Task: estimate the ML-r2SCAN+rVV10 with HSE06 band edges result for P-3m1 SrMg2Bi2(10-11) on P-4m2 InGaAs2(100) [zincblende (110)], fit 2.
Answer: valence band step from InGaAs₂ to SrMg₂Bi₂ 0.66 eV

Task: estimate the ML-r2SCAN+rVV10 with HSE06 band edges result for Pbcn AlTaO4(010) on F-43m InP(110).
Answer: valence band step from InP to AlTaO₄ -2.41 eV

Task: estimate the ML-r2SCAN+rVV10 with HSE06 band edges result for Fm-3m Li3Sb(100) on I-42d CaGeN2(101).
Answer: valence band step from CaGeN₂ to Li₃Sb 2.18 eV

Q: What does ML-r2SCAN+rVV10 with HSE06 band edges give for Pnma CaTiO3(010) on I-42m Ti3GeO8(001)?
A: The valence band step from Ti₃GeO₈ to CaTiO₃ is 0.41 eV.

Q: What does ML-r2SCAN+rVV10 with HSE06 band edges give for a FeAs₂(001)/Ga₄GeO₈(001) heterostructure?
A: The valence band step from Ga₄GeO₈ to FeAs₂ is 2.94 eV.

Task: estimate the ML-r2SCAN+rVV10 with HSE06 band edges result for a BiOBr(001)/TaON(111) heterostructure.
Answer: valence band step from TaON to BiOBr -0.80 eV

Q: What does ML-r2SCAN+rVV10 with HSE06 band edges give for Fddd Ag2SeO4(001) on I-42d AgGaTe2(101)?
A: The valence band step from AgGaTe₂ to Ag₂SeO₄ is -1.49 eV.

Q: What does ML-r2SCAN+rVV10 with HSE06 band edges give for Fm-3m Na2Te(111) on Pnma SrZnO2(001)?
A: The valence band step from SrZnO₂ to Na₂Te is 1.24 eV.

Q: What does ML-r2SCAN+rVV10 with HSE06 band edges give for a monoclinic HfO₂(101̄)/Cu₃TaTe₄(110) heterostructure?
A: The valence band step from Cu₃TaTe₄ to HfO₂ is -2.94 eV.

Task: estimate the ML-r2SCAN+rVV10 with HSE06 band edges result for Fm-3m Rb2SnCl6(100) on P-4m2 InGaAs2(112) [zincblende (110)].
Answer: valence band step from InGaAs₂ to Rb₂SnCl₆ -2.69 eV

Task: estimate the ML-r2SCAN+rVV10 with HSE06 band edges result for Pmn21 Ag3PS4(010) on F-43m GaP(110).
Answer: valence band step from GaP to Ag₃PS₄ -0.46 eV

Q: What does ML-r2SCAN+rVV10 with HSE06 band edges give for a ZnSe(110)/Nb₂O₅(100) heterostructure?
A: The valence band step from Nb₂O₅ to ZnSe is 2.76 eV.